Estimates from a network trained on simulations for materials that may not exist.

junction between AlSb and AlAs1−xSbx (x = 0.625) on a (001) In0.875Al0.125As substrate
functional: ML-HSE06 + SOC
remark: this method failed a lab check
CBO (AlAs0.375Sb0.625 − AlSb): -0.14 eV

monoclinic AuCuMg2C in P21/m, No. 11
functional: ML-HSE06
predicted energy band gap: 0.00 eV

melt-quenched amorphous Ge0.4Si0.13S0.47
functional: ML-r²SCAN+D3
remark: a learned potential made the glass
energy of formation per atom: -0.25 eV/atom

triclinic AgIn6Cs5Sb3Te2As3 in P-1, No. 2
functional: ML-r²SCAN+rVV10
hole effective mass: 1.00 m_0

orthorhombic ordered In0.5Al0.5N in Pmc21, No. 26, Mn substitutional on In (MnIn)
functional: an ML model of the study of a defect (r²SCAN, against HSE06's band edges)
remark: further charges may be stable
defect formation energy E_f (EF at midgap, most favorable chemical potentials): 0.58 eV

rhombohedral GaCuNiCa in R3m, No. 160
functional: ML-r2SCAN
K0: 69 GPa

SrTiGe2S7 in R-3c
functional: ML-r2SCAN
remark: without LO-TO splitting
highest-frequency Γ mode without LO–TO splitting: 432 cm^-1

monoclinic La6Sb5Te in C2/m, No. 12
functional: ML-r²SCAN+rVV10
plasma frequency ωp: 2.69 eV

CdTe(110) with a Hf2Ga overlayer
functional: ML-r²SCAN with HSE06 band edges
remark: this method failed a lab check
φBn: -0.07 eV

melt-quenched amorphous Sc0.45Al0.42Si0.13O1.56
functional: an ML model of a learned potential
volumetric mass density: 3.26 g/cm3

AgNpCr4S8 in F-43m
functional: ML-r2SCAN
predicted energy band gap: 0.69 eV

melt-quenched amorphous Si0.75La0.14Al0.11O1.88
functional: ML-HSE06
remark: a learned potential made the glass
predicted Eg including tail states: 5.79 eV

P63cm YInO3(10-10) on Fd-3m C(111)
functional: ML-r²SCAN+rVV10 with HSE06 band edges
VBO (YInO3 − C): -1.00 eV

cubic CdSe(110)/monoclinic HfTe3(001) junction
functional: ML-r²SCAN+rVV10
remark: this method failed a lab check
ideal work of separation: 0.25 J/m²

cubic CdF2(111) deposited on tetragonal BaTiO3(110)
functional: ML-r²SCAN+rVV10 with HSE06 band edges
VBO (CdF2 − BaTiO3): -2.64 eV

trigonal PbSe2 in P-3m1, No. 164
functional: ML-HSE06+D3
ΔEf: -0.13 eV/atom